Approximate values from a learned model for materials that may not exist:

Crystal	Symmetry	Functional	Electron effective mass along c [m_e]
EuAl2P2S7	R32	ML-r2SCAN meta-GGA	2.3